Calculated results with some random noise added

| Compound | Case | Functional | Remark | Transition level above valence band (+7/+5) [eV] |
|---|---|---|---|---|
| monoclinic HfO2 | S in place of one O atom beside substitutional Lu on the Hf sublattice | approximate HSE06 | Lu_Hf–S_O(+7) may not be converged; the host may rearrange around Lu_Hf–S_O(+5); Lu_Hf–S_O(+5) may not be converged; a level of Lu_Hf–S_O may be missing | 0.64 |